Rough figures, taken from calculations and perturbed at random

bixbyite In2O3 [Ia-3], nearest-neighbor pair of interstitial hydrogen and tungsten replacing an indium atom
functional: approximate HSE06
binding energy of the pair in charge state +3: -0.07 eV

zinc-blende BAs, empty As lattice site immediately neighbouring substitutional Si on the As site
functional: approximate HSE06
remark: Si_As–v_As(-2) can rearrange into a lower defect; v_As(-1) can rearrange into a lower defect
pair binding energy (Si_As(-1) + v_As(-1) → Si_As–v_As(-2)): -0.29 eV

diamond cubic Si [Fd-3m], S_Si-Si_i complex
functional: approximate HSE06
remark: S_Si–Si_i(0) has rearranged away from the named sites
pair binding energy (S_Si(0) + Si_i(0) → S_Si–Si_i(0)): 4.14 eV

cubic BN, nearest-neighbour pair of the C-on-B substitution and substitutional C on the B site
functional: approximate HSE06
binding energy of the neutral pair: 2.16 eV

monoclinic ZrO2 [P21/c], Al_Zr-Mg_Zr pair
functional: approximate HSE06
remark: the host may rearrange around Al_Zr–Mg_Zr(+1); the host may rearrange around Mg_Zr(+1)
binding energy (attraction positive) for Al_Zr(0) + Mg_Zr(+1) → Al_Zr–Mg_Zr(+1): 0.85 eV

monoclinic HfO2, complex of silicon replacing a hafnium atom and strontium on the hafnium site
functional: approximate HSE06
remark: the host may rearrange around Si_Hf–Sr_Hf(+1); a lower state of Si_Hf–Sr_Hf(+1) may be missing; the host may rearrange around Sr_Hf(0)
complex binding energy, Si_Hf(+1) + Sr_Hf(0) → Si_Hf–Sr_Hf(+1): 1.56 eV

β-Ga2O3, Mg occupying one Ga site and Si occupying one Ga site side by side
functional: approximate HSE06
binding energy (positive if they attract) (Fermi level at mid-gap): 0.45 eV

alpha-Ge, 1NN complex of P at a site normally held by Ge with P on the Ge sublattice
functional: approximate HSE06
binding energy for E_F pinned at the valence band's top: -0.94 eV

zircon (ZrSiO4), nearest-neighbor pair of Y on the Zr site and an Al atom occupying a Si site
functional: approximate HSE06
Fermi-level-dependent binding energy at the host's own trapped electron's level: -0.46 eV

α-quartz SiO2, nearest-neighbor pair of interstitial Na and substitutional Mg on the Si sublattice
functional: approximate HSE06
complex binding energy, Mg_Si(-2) + Na_i(+1) → Mg_Si–Na_i(-1): 2.49 eV

wurtzite GaN [P63mc], nearest-neighbour configuration of one Li atom in place of a host Ga atom and one F atom in place of a host N atom
functional: approximate HSE06
neutral-state association energy: 6.25 eV

α-Al2O3, substitutional C on the O sublattice paired with substitutional Si on the Al sublattice
functional: approximate HSE06
association energy for C_O(+1) + Si_Al(+1) → C_O–Si_Al(+2): 0.34 eV